Surrogate-model predictions for possibly hypothetical materials

We ran ML-r²SCAN on the (110) surface of BaNi2N4 (space group I4/mmm) and found that its surface energy is 0.53 J/m². We ran ML-r²SCAN on CaZn₇Pt₅ (space group P6₃/mmc) and found that its plasma frequency is 4.66 eV. When amorphous Ge68Al24Ti8 oxide is calculated with ML-r²SCAN (remark: a learned potential made the glass), the estimated gap with tail states is 3.51 eV. We ran ML-r²SCAN on Hf₄ZrRh (space group P4/mmm) and found that its plasma frequency is 3.95 eV. When the (010) surface of AgSiF6 (space group P-1) is calculated with ML-r²SCAN, the ionization potential is 9.42 eV. We ran ML-r²SCAN on Li₄Cd₂P₂Se (10-13) (space group P-3m1) (from the bulk band edges) and found that its ionization potential is 4.08 eV. When AlAs/Hg0.125Zn0.875S on AlP(001) is calculated with ML-HSE06 with spin–orbit coupling (remark: this method failed a lab check), the electron barrier from the first layer into the second is 0.00 eV. When C₁₀H₁₁MnO₃ (10-1) (space group P2₁/m) (from the bulk band edges) is calculated with ML-r²SCAN, the ionization potential is 5.10 eV.